1. Al3C (P1): ML-DFT-r2SCAN plasma frequency 4.58 eV
2. Au$_2$CdGeS$_4$ (I$\bar{4}$2d): ML-r²SCANh static ε$_r$ 8.7
3. AlAs(110)/MgY interface: ML-r²SCAN with HSE06 band edges (remark: this method failed a lab check) Schottky barrier height for electrons 0.57 eV
4. Cd$_{0.6875}$Hg$_{0.3125}$Te/Cd$_{0.5625}$Zn$_{0.4375}$Te heterojunction, (001) orientation, at the in-plane lattice constant of Hg$_{0.4375}$Cd$_{0.5625}$Te: ML-HSE06 with spin–orbit coupling (remark: this method failed a lab check) conduction band discontinuity ΔE$_c$ (positive if higher in Zn$_{0.4375}$Cd$_{0.5625}$Te) 0.54 eV
5. MgF2(100) on top of Cs2PtCl6(110): ML-r²SCAN+rVV10 with HSE06 band edges valence band discontinuity ΔE$_v$ (positive if higher in MgF$_2$) -3.34 eV
6. TmLaBi2 (P1), (012) surface: ML-DFT-r2SCAN ΔE_CO* (r2SCAN) -0.88 eV
7. CaTbTl2 (P4/mmm), (100) surface: ML-BEEF-vdW, on RPBE's structures BEEF-vdW-computed energy of adsorption for CO -1.42 eV
8. largely disordered Y$_3$W/amorphous Al$_2$O$_3$ stack: ML-DFT-r2SCAN (remark: a learned potential made the glass) rigid work of separation 4.36 J/m^2
9. Mo8P5 on GaAs(001): ML-DFT-r2SCAN specific interface energy γ$_i$ 1.23 J/m^2
10. Ni(100)–1L arsenene interface: ML-r²SCAN+rVV10 unrelaxed W$_{sep}$ 2.05 J/m^2
11. TaB$_2$ (tantalum diboride) (I4$_1$/amd), migration of the B vacancy, path: the easiest: ML-r²SCAN on a learned potential's paths barrier height for migration 1.30 eV
12. Al$_2$HfO$_5$ (P2/m): ML-r²SCAN+D4 (remark: without LO-TO splitting) highest Γ-point phonon frequency 890 cm^-1